Machine-learning estimates, not calculations

3C-SiC, S_C-Au_C complex; ML-HSE06; pairing energy for (Au_C-S_C)′ from Au_C′′′ + S_C^•• (positive = bound) 2.24 eV
monoclinic HfO2 (P2_1/c), Ta_Hf-Ag_Hf complex; estimated HSE06; pairing energy for (Ag_Hf-Ta_Hf)′′′ from Ag_Hf′′′ + Ta_Hf^× (positive = bound) 0.23 eV